# Properties predicted by machine learning for possibly hypothetical materials

With ML-r2SCAN meta-GGA, we obtain for YBO3 in Pnma, No. 62 a highest phonon frequency of 1427 cm-1.
Calculations on NaCu3O8 in C2/m with ML-r²SCAN+U yield a highest phonon frequency of 1116 cm-1.
Calculations on BaZnBe2(BO3)2F2 in P-3, No. 147 with ML-r2SCAN meta-GGA yield a highest phonon frequency of 1382 cm-1.
Calculations on Li2CaGeSe4 in P4/mmm, No. 123 with ML-r2SCAN meta-GGA yield a highest phonon frequency of 364 cm-1.
Calculations on Zn3CoSe4 in P-4m2, No. 115 with ML-r²SCAN+rVV10 yield a highest phonon frequency of 253 cm-1.
With ML-r²SCAN+rVV10, we obtain for Ca3HgTe3Se in P-1, No. 2 a highest phonon frequency of 234 cm-1.
With ML-r2SCAN meta-GGA, we obtain for MgZnSe2 in Cmm2 a highest phonon frequency of 331 cm-1.
With ML-r²SCAN+U, we obtain for Cu3O2(O2) in C2/c, No. 15 a highest phonon frequency of 675 cm-1.
Calculations on Sr6Te3Se2S in C2/m with ML-r²SCAN+rVV10 yield a highest phonon frequency of 220 cm-1.
Calculations on Sr4Ge3P2N10 in P-1, No. 2 with ML-r2SCAN meta-GGA yield a highest phonon frequency of 1086 cm-1.
With ML-r2SCAN meta-GGA, we obtain for BaPt2Mn3 in P2_1/c, No. 14 a highest phonon frequency of 245 cm-1.
With ML-r2SCAN meta-GGA, we obtain for HInO2 in Pna2_1, No. 33 a highest phonon frequency of 2672 cm-1.
With ML-r2SCAN meta-GGA, we obtain for scheelite-type SrCrO4 a highest phonon frequency of 991 cm-1.
With ML-r2SCAN meta-GGA, we obtain for Zr9V4Se in Cmcm, No. 63 a highest phonon frequency of 253 cm-1.
With ML-r2SCAN meta-GGA, we obtain for Ta3AsSe2 in P-62m, No. 189 a highest phonon frequency of 278 cm-1.
Calculations on MnB2N4H2 in Pnnm, No. 58 with ML-r2SCAN meta-GGA yield a highest phonon frequency of 3516 cm-1.
Calculations on Y2Ni2TlSb in I-42d with ML-r2SCAN meta-GGA yield a highest phonon frequency of 205 cm-1.
Calculations on Ba4GaSiHg7Sb7 in P-4, No. 81 with ML-r²SCAN+rVV10 yield a highest phonon frequency of 268 cm-1.
Calculations on BeGaAlO4 in Imma, No. 74 with ML-r2SCAN meta-GGA yield a highest phonon frequency of 955 cm-1.
With ML-r2SCAN meta-GGA, we obtain for BaLa2MnTe5 in I4/mcm, No. 140 a highest phonon frequency of 225 cm-1.
Calculations on NH4ScVO4F in Cc, No. 9 with ML-r²SCAN+rVV10 yield a highest phonon frequency of 3546 cm-1.
With ML-r2SCAN meta-GGA, we obtain for Li4TiSe4 in I-42m, No. 121 a highest phonon frequency of 427 cm-1.
Calculations on Ba2SrIn2O6 in I4/mmm, No. 139 with ML-r2SCAN meta-GGA yield a highest phonon frequency of 654 cm-1.
Calculations on Cu(NO3)2 in P2_1/c, No. 14 with ML-r²SCAN+U yield a highest phonon frequency of 1565 cm-1.